Estimates, from a fitted model

For each compound: ML-estimated total thermal conductivity [W m⁻¹ K⁻¹]; ML-estimated atomic volume Ω [Å³ per atom]; ML-estimated ΔH_f [eV per atom]; ML-estimated melting point [K]; ML-estimated linear thermal expansion coefficient [10⁻⁶ K⁻¹]
CdGa2Ge5Te8Se | 0.71, 28.2, -0.30, 821, 14.7
Tb2PdS2O3 | 3.92, 15.86, -2.45, 1656, 10.9
ScIn$_{2}$AsSe$_{6}$ | 0.77, 25.7, -0.78, 1055, 12.8
Zn0.87Mg0.13Se | 4.73, 23.1, -0.94, 1611, 7.8
Nd$_{2}$Mn$_{2}$O$_{7}$ | 3.96, 11.61, -2.88, 1988, 8.7
Rb$_{4}$Ge$_{23}$ | 7.3, 23.8, -0.09, 798, 15.6
ZrCoP (No. 216) | 11.4, 14.04, -1.17, 2136, 8.9
RbSiF3 | 1.44, 18.78, -3.00, 515, 31.8